ML estimates (not simulated directly).

At the ML-r²SCAN level, the (001) surface plane of tetragonal Sr5Ca4Mg (P4/mmm) shows an energy of adsorption of H2O (r²SCAN meta-GGA) of -0.85 eV.

At the ML-RPBE level, the (001) surface of Sc3FeSn3 (C2/m) shows an adsorption energy of atomic sulfur at the GGA-RPBE level of -1.94 eV.

At the ML-r²SCAN level, the (110) surface plane of tetragonal V2O5 (vanadia) (I-4) shows an energy of adsorption of H2O (r²SCAN meta-GGA) of -0.84 eV.

According to an ML model of the study of adsorption in HSE06+D4 (starting from r2SCAN+rVV10's structures), the (111) surface plane of tetragonal Mg2RhAlSb2 (P-4m2) has an O* adsorption energy ΔE_ads (hybrid DFT, HSE06+D4) of -1.07 eV.

According to an ML model of the study of adsorption in HSE06 (starting from r2SCAN's structures), the (111) surface plane of cubic WSi3 (Pm-3n) has an E_ads of CO (HSE06) of -1.57 eV.

At the ML-r²SCAN level, the (210) surface plane of cubic Sc6Mg2C (Fm-3m) shows a H adsorption energy (r2SCAN) of -1.28 eV.

At the ML model of the study of adsorption in HSE06 (starting from r2SCAN's structures) level, the (001) surface of LiAc4NiNO (Cmcm) shows an E_ads of OH (HSE06) of -2.09 eV.

According to ML-r²SCAN, the (01-1) surface plane of triclinic Zn2Ti3O8 (P-1) has a H adsorption energy (r2SCAN) of 0.15 eV.

At the ML-BEEF-vdW, on RPBE's structures level, the (2-10) surface of V3GaAgSe5 (P-1) shows an adsorption energy ΔE_ads of OOH calculated with the BEEF-vdW functional of 3.25 eV.

At the ML model of the study of adsorption in HSE06+D4 (starting from r2SCAN's structures) level, the (10-10) surface plane of hexagonal Pd6Al2P (P-62m) shows a CO adsorption energy (HSE06+D4) of -1.33 eV.

According to ML-r²SCAN, the (110) surface plane of cubic DyCu3Zn4O12 (Im-3) has an energy of adsorption of NH3 (r²SCAN meta-GGA) of -1.59 eV.

At the ML model of the study of adsorption in HSE06+D4 (starting from r2SCAN's structures) level, the (100) surface plane of monoclinic ZrGe2O6 (C2/c) shows a H* adsorption energy ΔE_ads (hybrid DFT, HSE06+D4) of 0.41 eV.

At the ML-RPBE level, the (210) surface plane of orthorhombic Dy3Ti2Ga4Cu4IrRh5 (Pmn21) shows an adsorption energy of atomic hydrogen at the GGA-RPBE level of -0.63 eV.

According to an ML model of the study of adsorption in HSE06 (starting from r2SCAN's structures), the (100) surface plane of cubic MgGe64 (P-43m) has an E_ads of H2O (HSE06) of -0.72 eV.

At the ML-RPBE level, the (10-11) surface plane of hexagonal CuPd (P-6m2) shows an adsorption energy of atomic chlorine at the GGA-RPBE level of -0.71 eV.

According to ML-RPBE, the (10-1) surface of Ta2NbC2 (C2/c) has an adsorption energy of atomic oxygen at the GGA-RPBE level of -2.11 eV.

According to an ML model of the study of adsorption in HSE06 (starting from r2SCAN+rVV10's structures), the (010) surface plane of orthorhombic Ni2SeS (Cmm2) has a H adsorption energy (HSE06) of -0.04 eV.

At the ML model of the study of adsorption in HSE06 (starting from r2SCAN's structures) level, the (100) surface plane of orthorhombic Sr8Si11 (Imm2) shows a H adsorption energy (HSE06) of -0.61 eV.

At the ML model of the study of adsorption in HSE06+D4 (starting from r2SCAN's structures) level, the (010) surface plane of orthorhombic Ti3O2N (Immm) shows a CO adsorption energy (HSE06+D4) of -1.24 eV.

According to ML-RPBE, the (113) surface of HfNi5As (P4/mmm) has a RPBE adsorption energy of CO of -1.72 eV.

According to ML-r²SCAN, the (13-3) surface plane of monoclinic Ba2Sn3O8 (Cc) has a F adsorption energy (r2SCAN) of 0.37 eV.

According to ML-RPBE, the (10-11) surface plane of rhombohedral Zr3Mo3Se3O2 (R-3) has a RPBE adsorption energy of OH of -1.28 eV.

According to ML-RPBE, the (01-12) surface plane of trigonal Au2Zn3 (P-3m1) has an adsorption energy of atomic oxygen at the GGA-RPBE level of 0.58 eV.

According to ML-RPBE, the (111) surface of GaRh3 (Pm-3m) has an adsorption energy of atomic sulfur at the GGA-RPBE level of -1.52 eV.

According to ML-r²SCAN, the (100) surface plane of monoclinic La2Sc2SnTiO (C2/m) has a H adsorption energy (r2SCAN) of -1.01 eV.

According to ML-r²SCAN, the (001) surface plane of orthorhombic TbZn3 (Pnma) has a F adsorption energy (r2SCAN) of -2.62 eV.

According to ML-r²SCAN, the (100) surface plane of orthorhombic Ru11Ge8 (Pnma) has an energy of adsorption of CO (r²SCAN meta-GGA) of -2.16 eV.

According to ML-RPBE, the (010) surface of V10Ge6B (Pmn21) has an adsorption energy of atomic hydrogen at the GGA-RPBE level of -0.68 eV.

At the ML-RPBE level, the (100) surface plane of cubic CuPt2 (Pa-3) shows an adsorption energy of atomic hydrogen at the GGA-RPBE level of -0.36 eV.

According to ML-RPBE, the (10-11) surface of Mg2Zn3Ga (R-3m) has an adsorption energy of atomic oxygen at the GGA-RPBE level of -0.68 eV.

At the ML-BEEF-vdW, on RPBE's structures level, the (010) surface of AgSn2As3 (Cc) shows a ΔE_ads of O* (DFT, BEEF-vdW) of 0.90 eV.

At the ML-RPBE level, the (112) surface plane of orthorhombic Mg6Rh5Pt (Immm) shows a RPBE adsorption energy of COOH of -1.31 eV.